Machine-learning estimates, not calculations

| Compound | Functional | Remark | Work of separation W_sep [J/m^2] |
|---|---|---|---|
| Rh(111) on OsO2(110) (rutile structure) | ML-r2SCAN+rVV10 | this method has passed no lab check, and failed one on pairs that react | 2.33 |
| Pnnm RuAs2(101) on P42/mnm MnO2(100) | ML-r2SCAN+rVV10 | - | 1.46 |
| Mg (0001) deposited on YTaO₄ (010) | ML-r2SCAN+rVV10 | this method failed a lab check: a work of adhesion's change between two substrates | 0.66 |
| Im3̄m Mo (100) on R3̄m RbTbSe₂ (101̄4) | ML-r2SCAN+rVV10 | this method failed a lab check: work of separation | 1.52 |